Machine-learning estimates, not calculations

Calculations on the orthorhombic PtSi(101)/cubic Cu(100) interface with estimated r2SCAN+rVV10 yield a W_sep of 2.96 J/m².

With estimated r2SCAN+rVV10, we obtain for the interface between CuAu(101) and N-terminated Ti₃AlN(001) (remark: this method has passed no lab check, and failed one on pairs that react) a W_sep of 2.47 J/m².

Calculations on P42/mnm MoO2(100) on Pm-3n V3Sb(110) with estimated r2SCAN+rVV10 yield a W_sep of 4.12 J/m².

With estimated r2SCAN+rVV10, we obtain for the interface between CuZn(110) and tungsten carbide-type TaN(10−10) (remark: this method has passed no lab check, and failed one on pairs that react) a W_sep of 1.79 J/m².

Calculations on Fm-3m PrH2(110) on P-3m1 MgBr2(0001) with estimated r2SCAN+rVV10 (remark: this method failed a lab check: work of separation) yield a W_sep of 0.32 J/m².

Calculations on the tetragonal TiAl₃(101)/tetragonal Nb₅Se₄(110) interface with estimated r2SCAN+rVV10 yield a W_sep of 1.86 J/m².

Calculations on R-3m NaRhO2(10-14) on F-43m HfPdSn(100) with estimated r2SCAN+rVV10 yield a W_sep of 1.93 J/m².

Calculations on the tetragonal TiAl(110)/hexagonal PtSn(10-10) interface with estimated r2SCAN+rVV10 yield a W_sep of 2.45 J/m².